Learned estimates of DFT results for possibly hypothetical materials (not first-principles results)

We ran ML-r2SCAN meta-GGA on MgTi2Rh2Zn2 (C2/m) and found that its mean interband ε2 from 800 to 2500 nm is 36. We ran ML-r²SCAN + spin-orbit coupling on Cs2BePo2 (Ibam) and found that its r2SCAN gap with the coupling is 1.6 eV.